Crystal, Space group, Case, Functional, Migration barrier [eV]
monoclinic Na₂Cu(NO₃)₄, P2₁/c, "diffusion of interstitial sodium, ion charge: 1, path: the easiest", ML-r²SCAN on a learned potential's paths, 0.5
triclinic C₁₂H₁₁CuIN₃O, P1̄, "diffusion of interstitial iodine, ion charge: 2, path: the easiest", ML-r²SCAN+U on a learned potential's paths, 0.6
cubic Sc₂IrPtLa₆, Fm3̄m, "V_Sc migration, path: the easiest", ML-r²SCAN on a learned potential's paths, 1.1
rhombohedral LaNi₂Zn, R3̄m, "V_La migration, path: the easiest", ML-r²SCAN on a learned potential's paths, 1.0
B3Se4, R-3, "Se migration by the vacancy mechanism, path: the easiest", ML-r²SCAN on a learned potential's paths, 1.5
MgIrF6, R-3, "F migration by the vacancy mechanism, charge: -1, path: the easiest", ML-HSE06 on a learned potential's paths, 0.8
ZnNi2O3, P-3m1, "Ni migration by the vacancy mechanism, charge: 3, path: the easiest", ML-HSE06 on a learned potential's paths, 1.5
cubic KIn₃SnTe₆Rh, Pm3̄m, "V_Te migration, ion charge: -2, path: the easiest", ML-r²SCAN+rVV10 on a learned potential's paths, 1.1
hexagonal ScGa₃, P6₃/mmc, "V_Ga migration, path: the easiest", ML-r²SCAN on a learned potential's paths, 0.4
cubic boron arsenide (BAs), F4̄3m, "V_B migration, ion charge: 3, path: the easiest", ML-r²SCAN on a learned potential's paths, 3.5
tetragonal Sc₃VO, P4/mmm, "diffusion of interstitial scandium, path: the easiest", ML-r²SCAN on a learned potential's paths, 0.4
orthorhombic silver thioarsenate (Ag₃AsS₄), Pmn2₁, "V_Ag migration, ion charge: 1, path: the easiest", ML-r²SCAN on a learned potential's paths, 0.3
tetragonal Ca₂₈Co₄Ge₃N₂₁, P4₁, "V_Co migration, ion charge: 3, path: the easiest", ML-HSE06 on a learned potential's paths, 2.1
trigonal CdHgAs₄Pb₆S₁₈, P3̄m1, "V_Pb migration, ion charge: 2, path: the easiest", ML-HSE06 on a learned potential's paths, 1.4
cubic Mg₃SnO, Pm3̄m, "diffusion of interstitial magnesium, ion charge: 2, path: the easiest", ML-r²SCAN on a learned potential's paths, 0.2
monoclinic RbHg₅Cl₁₁, C2/m, "V_Cl migration, ion charge: -1, path: the easiest", ML-r²SCAN+rVV10 on a learned potential's paths, 0.6
rhombohedral PbB₉N, R3̄m, "V_Pb migration, ion charge: 2, path: the easiest", ML-r²SCAN on a learned potential's paths, 2.0
Ca2CuO3, Immm, "Ca migration by the vacancy mechanism, charge: 2, path: the easiest", ML-r²SCAN on a learned potential's paths, 1.2
Ni4ZnGa3, R3, "Zn migration by the vacancy mechanism, path: the easiest", ML-r²SCAN on a learned potential's paths, 1.0
LiIn3P2S2, P-4m2, "In migration by the interstitial mechanism, charge: 1, path: the easiest", ML-HSE06 on a learned potential's paths, 0.8
cubic ordered Ga₀.₂₅Al₀.₇₅Sb, P4̄3m, "V_Al migration, ion charge: 3, path: the easiest", ML-HSE06 on a learned potential's paths, 1.8
orthorhombic YHfO₃, Pnma, "diffusion of interstitial oxygen, ion charge: -2, path: the easiest", ML-HSE06 on a learned potential's paths, 0.9
SrTiO3, Pm-3m, "Sr migration by the vacancy mechanism, charge: 2, path: the easiest", ML-r²SCAN on a learned potential's paths, 4.1
cubic magnesium antimonide (Mg₃Sb₂), Ia3̄, "diffusion of interstitial antimony, ion charge: 2, path: the easiest", ML-HSE06 on a learned potential's paths, 0.7